ML estimates (not first-principles results).

At the ML-r2SCAN+rVV10 level, Sr₃Te₂S [P3̄m1] (for T = 300 K) shows an isotopically pure lattice thermal conductivity of 5 W/(m K).
At the ML-r2SCAN meta-GGA level, MoLuO₃ [P6₃22] (temperature: 300) shows a mean lattice thermal conductivity with one isotope of each element at 300 K by the Boltzmann equation in r2SCAN of 9 W/(m K).
At the ML-r2SCAN meta-GGA level, C₁₆H₁₄O₄S [P1̄] shows a mean lattice thermal conductivity with one isotope of each element at 300 K by the Boltzmann equation in r2SCAN of 1.4 W/(m K).
At the ML-r2SCAN meta-GGA level, KCs₂SbBr₆ [Fm3̄m] (for T = 300 K) shows an isotopically pure lattice thermal conductivity of 0.30 W/(m K).
According to ML-r2SCAN+rVV10, Te₂SeO₇ [Pmn2₁] (for T = 300 K) has an isotopically pure lattice thermal conductivity of 1.7 W/(m K).
According to ML-r2SCAN meta-GGA, MgNaP₃O₉ [P1̄] (for T = 300 K) has an isotopically pure lattice thermal conductivity of 2.4 W/(m K).
According to ML-r2SCAN meta-GGA, Ba₃BV₃O₁₂ [Ibca] (for T = 300 K) has an isotopically pure lattice thermal conductivity of 1.0 W/(m K).
According to ML-r2SCAN+rVV10, InSc₃S₆ [C2] has a mean lattice thermal conductivity with one isotope of each element at 300 K by the Boltzmann equation in r2SCAN of 2.5 W/(m K).